Estimated by a model fitted to DFT

{"compound": "Si (silicon)", "system": "Al–Bi defect pair (AlSi–BiSi)", "method": "ML-predicted HSE06 hybrid DFT", "association energy (positive if bound) for neutral defects [eV]": 1.78}
{"compound": "h-BN", "space_group": "P63/mmc", "system": "W on B's site next to a vacancy of B", "method": "surrogate HSE06 hybrid DFT", "association energy (positive if bound) for (W_B-V_B) (q = -2) formed from W_B (q = 0) + V_B (q = -2) [eV]": 3.68}
{"compound": "AlN (aluminum nitride)", "system": "vacancy–Li defect pair (V_N–Li_i)", "method": "ML-predicted HSE06 hybrid DFT", "association energy (positive if bound) for (V_N-Li_i) (q = -1) formed from V_N (q = -2) + Li_i (q = +1) [eV]": 2.83}
{"compound": "bixbyite scandia", "system": "Se–Sn defect pair (SeO–SnSc)", "method": "surrogate HSE06 hybrid DFT", "association energy (positive if bound) for (Se_O-Sn_Sc) (q = +1) formed from Se_O (q = 0) + Sn_Sc (q = +1) [eV]": 0.46}
{"compound": "GaN (gallium nitride)", "system": "Sn–N defect pair (Sn_Ga–N_i)", "method": "ML-HSE06 hybrid DFT", "association energy (positive if bound) for neutral defects [eV]": 1.28}
{"compound": "α-beryllium oxide", "system": "Mg–Cr defect pair (Mg_Be–Cr_i)", "method": "ML-HSE06 hybrid DFT", "association energy (positive if bound) for (Mg_Be-Cr_i) (q = -2) formed from Mg_Be (q = 0) + Cr_i (q = -2) [eV]": 1.11}
{"compound": "CaF2", "space_group": "Fm-3m", "system": "Ga on Ca's site next to Mo on Ca's site", "method": "estimated HSE06 hybrid DFT", "association energy (positive if bound) for Fermi energy at mid-gap [eV]": -0.11}
{"compound": "beta-Ga2O3", "space_group": "C2/m", "system": "Cu on Ga's site next to Si on Ga's site", "method": "estimated HSE06 hybrid DFT", "association energy (positive if bound) for Fermi energy at the conduction band edge [eV]": 0.94}
{"compound": "C", "space_group": "Fd-3m", "system": "Bi on C's site next to interstitial Ni", "method": "estimated HSE06 hybrid DFT", "association energy (positive if bound) for (Bi_C-Ni_i) (q = 0) formed from Bi_C (q = 0) + Ni_i (q = 0) [eV]": 1.84}
{"compound": "orthorhombic HfO2 (hafnia)", "space_group": "Pca21", "system": "Sr-for-Hf substitution next to interstitial vanadium", "method": "estimated HSE06 hybrid DFT", "association energy (positive if bound) for Fermi energy at mid-gap [eV]": 1.14}
{"compound": "beta-Si3N4", "space_group": "P63/m", "system": "Br on N's site next to interstitial Li", "method": "ML-estimated HSE06 hybrid DFT", "association energy (positive if bound) for neutral defects [eV]": 1.21}
{"compound": "monoclinic InGaZnO4 (IGZO)", "space_group": "P2/m", "system": "Ge–W defect pair (GeZn–WIn), long-range-ordered alloy", "method": "surrogate HSE06 hybrid DFT", "association energy (positive if bound) for (Ge_Zn-W_In) (q = +2) formed from Ge_Zn (q = +2) + W_In (q = +1) + e⁻ [eV]": -0.51}
{"compound": "Ge (germanium)", "system": "Ga–Ge defect pair (Ga_Ge–Ge_i)", "method": "estimated HSE06 hybrid DFT", "association energy (positive if bound) for neutral defects [eV]": 1.24}
{"compound": "alpha-aluminum oxide", "system": "Mn–Ta defect pair (MnAl–TaAl)", "method": "ML-predicted HSE06 hybrid DFT", "association energy (positive if bound) for (Mn_Al-Ta_Al) (q = -4) formed from Mn_Al (q = -2) + Ta_Al (q = -2) [eV]": 0.01}
{"compound": "ZnO (zinc oxide)", "system": "S–C defect pair (S_O–C_i)", "method": "estimated HSE06 hybrid DFT", "association energy (positive if bound) for neutral defects [eV]": 0.01}
{"compound": "tetragonal tin monoxide", "system": "N–N defect pair (NO–NO)", "method": "ML-HSE06 hybrid DFT", "association energy (positive if bound) for (N_O-N_O) (q = -1) formed from N_O (q = -1) + N_O (q = -1) + h⁺ [eV]": 0.22}